compound & symmetry & system & functional & remark & ionization potential [eV] \\
\hline
Pb5Nb3O12F & P63/m & (0001) surface & ML-DFT (r2SCAN) & - & 6.20 \\
BaTiO3 & Pm-3m & (211) surface & ML-r2SCAN+rVV10 & - & 6.22 \\
K$_{2}$Se(111) surface & #225 & - & ML-r2SCAN+rVV10 & - & 3.48 \\
GeAsTe(100) surface & #12 & - & ML-r2SCAN+rVV10 & - & 4.63 \\
Ba2SrAs6S12 & P1 & (110) surface & ML-DFT (r2SCAN) & - & 5.36 \\
Rb$_{2}$MgGe(010) surface & #63 & - & ML-DFT (r2SCAN) & - & 1.66 \\
Tl$_{8}$Ge$_{5}$O$_{14}$(0001) surface & #167 & - & ML-DFT (r2SCAN) & - & 5.26 \\
HfSi$_{4}$Hg$_{8}$Ge$_{3}$N$_{16}$(010) surface & #2 & - & ML-DFT (r2SCAN) & - & 5.34 \\
BeO(10$\bar{1}$0) surface & #186 & - & ML-r2SCAN+U & - & 7.42 \\
C$_{8}$H$_{6}$Br$_{2}$O$_{4}$(011) surface & #14 & - & ML-r2SCAN+rVV10 & - & 6.00 \\
Y$_{4}$SbO$_{4}$I(01$\bar{1}$) surface & #2 & - & ML-r2SCAN+D4 & - & 3.63 \\
KErO$_{2}$(10$\bar{1}$1) surface & #166 & - & ML-DFT (r2SCAN) & 4f levels left out & 3.48 \\
SiK & Cmcm & (010) surface & ML-r2SCAN+rVV10 & - & 2.14 \\
Tl$_{3}$NpF$_{7}$(010) surface & #8 & - & ML-DFT (r2SCAN) & - & 5.50 \\
GdVO4 & I41/amd & (105) surface & ML-r2SCAN+U & - & 7.40 \\
Ba2TeI2 & R-3m & (0001) surface & ML-r2SCAN+rVV10 & - & 6.53 \\
Cu$_{2}$SnO$_{4}$(210) surface & #62 & - & ML-DFT (r2SCAN) & - & 6.04 \\
La$_{2}$Bi$_{2}$O$_{7}$(101) surface & #100 & - & ML-DFT (r2SCAN) & - & 5.09 \\
rhombohedral GdOF(0001) surface & - & - & ML-DFT (r2SCAN) & - & 6.54 \\
MgGeAsP(22$\bar{1}$) surface & #9 & - & ML-DFT (r2SCAN) & - & 5.38 \\
Ba$_{2}$Fe$_{2}$Si$_{2}$O$_{9}$(010) surface & #60 & - & ML-r2SCAN+U & - & 4.83 \\
Zn$_{2}$HfTiN$_{4}$(010) surface & #7 & - & ML-DFT (PBEsol) & - & 4.58 \\
Ge$_{3}$SeS$_{2}$(100) surface & #62 & - & ML-r2SCAN+rVV10 & - & 5.04 \\
ZnMnTiO$_{4}$(001) surface & #74 & - & ML-DFT (r2SCAN) & - & 4.55 \\
Au$_{2}$V$_{2}$O$_{7}$(001) surface & #2 & - & ML-r2SCAN+U & - & 6.84 \\
RbBrF4 & I4/mcm & (100) surface & ML-r2SCAN+rVV10 & - & 7.41 \\
Li$_{2}$Sr$_{4}$(O$_{2}$)$_{5}$(20$\bar{3}$) surface & #12 & - & ML-DFT (r2SCAN) & - & 4.47 \\
ZnTi$_{2}$SnN$_{4}$(010) surface & #8 & - & ML-DFT (r2SCAN) & - & 4.39 \\
ordered Ge$_{0.2}$Si$_{0.8}$C(10$\bar{1}$0) surface & #186 & - & ML-r2SCAN+rVV10 & - & 5.38 \\
Rb$_{2}$NaSnOF$_{5}$(103) surface & #107 & - & ML-DFT (r2SCAN) & - & 5.34 \\
BaLaSbO5 & P212121 & (010) surface & ML-DFT (r2SCAN) & - & 5.14 \\
Zn2GeSiN4 & P21 & (102) surface & ML-DFT (r2SCAN) & - & 5.42 \\